## orthorhombic ZnGeBiTe27As25 (Amm2, no. 38)
ML-r²SCAN+rVV10 results
spectral width of the indefinite-permittivity range: 0.002 eV

## RbAmS2 (R-3m)
ML-r²SCAN+rVV10 results
spectral width of the indefinite-permittivity range: 0.170 eV